Approximate values: calculated results with some random noise added.

With approximate r2SCAN+rVV10, the separation work for Fm-3m ThP (100) on Fm-3m Al (100) is 1.4 J m⁻².
Note on 1L α-In₂Se₃ (tetrahedral In down)/Cr (100) (remark: the sheet didn't stay whole): unrelaxed work of separation W_sep with approximate r2SCAN+rVV10 is 6.0 J m⁻².
For the valence band step from MnSe to SrNb₆O₁₆ for Amm2 SrNb6O16(010) on Fm-3m MnSe(100), the approximate r2SCAN+rVV10 with HSE06 band edges value is about -2.72 eV.
Modelling Ga interstitial migration in BeO (beryllium oxide) (P6₃mc, wurtzite, +3 charge state) with approximate DFT-r2SCAN, one finds that the migration energy for two-dimensional diffusion in the (0 0 1) plane is 2.17 eV.
In this work, the metastable (-/2-) thermodynamic transition level above the valence band edge for the Y-Al pair (Y_Hf–Al_Hf) in baddeleyite-type HfO₂ at the approximate DFT-HSE06 level is 1.3 eV.
Approximate r2SCAN+rVV10 with HSE06 band edges | MoSeTe on PtTeSe (remark: this method failed a lab check: barrier for holes) | valence band step from MoSeTe to PtTeSe | about -0.12 eV
Turning to C on O's site in HfZrO4 (Pc, an ordered alloy), the approximate PBE0 metastable (+/0) thermodynamic transition level above the valence band edge amounts to 3.28 eV.
The approximate r2SCAN+rVV10 with HSE06 band edges data give the valence band step from GeTe to LaAsTe for Pnma LaAsTe(101) on Fm-3m GeTe(100) as -0.21 eV.
The approximate DFT-r2SCAN number for the migration energy for two-dimensional diffusion in the (0 0 1) plane of the Ga–vacancy pair moving on the Si sublattice in SiC (P6₃mc, 4H, -2 charge state, unpaired electrons: 3) (remark: The lowest form has the vacancy as far from the guest as the definition allows, so they may repel, and be kept together only by the definition; At the lowest form or the saddle a carrier is only weakly bound, and spreads over much of the supercell; If the spin changes on the way, to 1 unpaired electrons, the barrier in r2SCAN could be as low as 3.64 eV; If the spin changes on the way, to 1 unpaired electrons, the barrier in HSE06 could be as low as 3.52 eV) is 3.7 eV.
[approximate DFT-r2SCAN] The free energy of grain boundary segregation for the Ru host with Tl solute at T = 450 K is about -1.28 eV.
The entry for Al on Ga's site next to Be on Ga's site in β-Ga2O3 (C2/m) records the approximate DFT-HSE06 binding energy for Al_Ga× + Be_Ga• -> (Al_Ga-Be_Ga)• (> 0 is attractive) as about 0.00 eV.
Our approximate DFT-HSE06 estimate of the binding energy for neutral defects (> 0 is attractive) for the Hf-Ca pair (Hf_Al–Ca_La) in rhombohedral perovskite AlLaO₃ is about 5.11 eV.
With exchange and correlation described by approximate DFT-r2SCAN, the interface segregation energy with respect to a bulk-like site in Al₀.₂₅Ga₀.₇₅N for Sc_Al or Sc_Ga at the Al₀.₂₅Ga₀.₇₅N/GaN(0001) interface (2.85·10¹⁴ at./cm²) is about 0.11 eV.
Approximate PBE0 puts the binding energy for Hf_In• + Si_Ga• -> (Hf_In-Si_Ga)•• (> 0 is attractive) for the Si-Hf pair (Si_Ga–Hf_In) in InGaZnO₄ (indium gallium zinc oxide) (P2/m, ordered alloy structure) at about -0.5 eV.
Here the binding energy for Y_Hf′ + V_O•• -> (Y_Hf-V_O)• (> 0 is attractive) for the vacancy-Y pair (V_O–Y_Hf) in m-HfO₂ is given by approximate DFT-HSE06 as 0.85 eV.
